# A fitted model's guesses for possibly hypothetical materials

Within ML-r²SCAN+rVV10 with HSE06 band edges, a Sm atom occupying an Al lattice site in ordered LiGa0.5Al0.5Se2 (#82) (optimal growth conditions for forming the defect) (remark: further charges may be stable) is found to have a formation energy with Fermi level in mid gap of 1.73 eV. Si incorporated on the Ga sublattice (Si_Ga) in GaBi25O39 (P1) (in the growth environment that most promotes this defect) was studied in ML-r²SCAN with HSE06 band edges (remark: further charges may be stable), where its formation energy with Fermi level in mid gap equals -0.33 eV. The Se vacancy (Vac_Se) in V2CaSe3 (Fd-3m) (in the growth environment that most promotes this defect) was studied in ML-r²SCAN+rVV10 with HSE06 band edges (remark: further charges may be stable), where its formation energy with Fermi level in mid gap equals 2.47 eV. O incorporated on the N sublattice (O_N) in Al2BN3 (Pm) was studied in an ML model of the study of a defect (r²SCAN+rVV10, against HSE06's band edges) (remark: further charges may be stable), where its defect's formation energy in mid-gap, under the growth that favours it equals -0.26 eV. The H interstitial (H_i) in ordered Sr0.8Ca0.2O (I4/m) (in the growth environment that most promotes this defect) was studied in ML-r²SCAN with HSE06 band edges (remark: further charges may be stable), where its formation energy with Fermi level in mid gap equals 1.08 eV. S incorporated on the N sublattice (S_N) in thorium nitride iodide (P4/nmm) (in the growth environment that most promotes this defect) was studied in ML-r²SCAN+rVV10 with HSE06 band edges (remark: further charges may be stable), where its formation energy with Fermi level in mid gap equals 0.80 eV. Within ML-r²SCAN+rVV10 with HSE06 band edges, Sn incorporated on the Bi sublattice (Sn_Bi) in trigonal cesium bismuth bromide (in the growth environment that most promotes this defect) (remark: further charges may be stable) is found to have a formation energy with Fermi level in mid gap of 0.30 eV. The Cu interstitial (Cu_i) in Mg3AsN (Pm-3m) was studied in an ML model of the study of a defect (r²SCAN, against HSE06's band edges) (remark: further charges may be stable), where its defect's formation energy in mid-gap, under the growth that favours it equals 2.75 eV.